These calculated values have been blurred a little, so none is exact

monoclinic HfO2 [P21/c], one Sc atom in place of a host Hf atom and Lu occupying one Hf site on neighbouring sites by approximate HSE06 → 0/-2 transition level relative to the CBM (downward) 4.92 eV